Rough figures, taken from calculations and perturbed at random.

For N_i migration in θ-aluminium oxide (C2/m, No. 12, charge state -1), the approximate HSE06 migration barrier (along [0 1 0]) is about 0.90 eV.
For vacancy-mediated Si diffusion on the Ga sublattice in wurtzite gallium mononitride (P6_3mc, No. 186, charge state -2), the migration barrier (within the (0 0 1) plane) expected from approximate r2SCAN is 3.40 eV.
Estimated migration barrier (in all three dimensions) for Ti migration by the interstitial mechanism in Sc2O3 (Ia-3, bixbyite, charge +4) (remark: r2SCAN's barrier changed by -0.44 eV from the smaller supercell to the larger, so it may not be converged in the cell's size; In r2SCAN a form with the displaced host atom further from the guest, or the host further rearranged, lies up to 0.1 eV below the lowest compact form) (approximate HSE06): 1.14 eV.
The migration barrier (in all three dimensions) that approximate r2SCAN assigns to N_i migration in fluorite-type nickel disilicide (Fm-3m, No. 225) (remark: The final single points moved r2SCAN's barrier by +0.14 eV, so it depends on the k-points, or on which electronic state a run finds) is 0.7 eV.
For reference, the approximate HSE06 migration barrier (within the (0 0 1) plane) for Cu migration by the interstitial mechanism in BeO (P63mc, wurtzite, charge 0, unpaired electrons: 1) is about 0.86 eV.
With exchange and correlation described by approximate HSE06, the migration barrier (within the (0 0 1) plane) for Zr migration by the interstitial mechanism in BN (P63/mmc, hexagonal, charge +2, unpaired electrons: 2) is 0.53 eV.
Going by approximate r2SCAN, the migration barrier (in all three dimensions) for Ge_i migration in bixbyite yttrium(III) oxide (Ia-3, No. 206, charge state 0) should be about 1.25 eV.
Our approximate r2SCAN estimate of the migration barrier (within the (0 0 1) plane) for Br_i migration in bulk 2H-tungsten(IV) selenide (P6_3/mmc, No. 194, charge state +1) is 0.32 eV.
For vacancy-mediated N diffusion on the O sublattice in β-gallia (C2/m, No. 12, charge state +1), we find the approximate HSE06 migration barrier (along [0 1 0]) to be about 2.33 eV.
At the approximate HSE06 level, the migration barrier (in all three dimensions) for C_i migration in bixbyite yttrium(III) oxide (Ia-3, No. 206, charge state +4) is about 2.19 eV.
We report the approximate r2SCAN migration barrier (within the (0 0 1) plane) for Na migration by the interstitial mechanism in InGaAs2 (P-4m2, ordered zinc-blende, charge +1) as about 0.79 eV.
For Mo_i migration in diamond-cubic carbon (Fd-3m, No. 227, charge state 0) (remark: At the highest saddle the closed shell isn't the lowest electronic state), we find the approximate HSE06 migration barrier (in all three dimensions) to be about 3.69 eV.
For the migration barrier (in all three dimensions) of Ru_i migration in zinc-blende boron nitride (F-43m, No. 216, charge state +1, unpaired electrons: 1), approximate r2SCAN yields 2.30 eV.
With the approximate HSE06 functional, the migration barrier (within the (1 0 0) plane) for Si_i migration in monoclinic hafnium dioxide (P2_1/c, No. 14, charge state +4) works out to 2.6 eV.
With exchange and correlation described by approximate HSE06, the migration barrier (within the (0 0 1) plane) for P_i migration in hexagonal boron nitride (P6_3/mmc, No. 194, charge state +1, unpaired electrons: 2) is about 0.1 eV.
